Estimates for ideal, clean interfaces

When rhombohedral Ti5Al2C3 (0001)/cubic SiC2N4 (111) is calculated with ML-r2SCAN+rVV10 (remark: this method failed a lab check: work of separation), the work of separation is 2.37 J/m².
We ran ML-r2SCAN+rVV10 on C2/m CoGe(110) on I4/mcm W2B(001) and found that its work of separation is 5.11 J/m².
We ran ML-r2SCAN+rVV10 on hexagonal BaNiO3 (11-20)/cubic K2SnCl6 (100) and found that its work of separation is 0.58 J/m².
When cubic Ni (100)/cubic RbCaF3 (100) is calculated with ML-r2SCAN+rVV10 (remark: this method failed a lab check: work of separation), the work of separation is 0.6 J/m².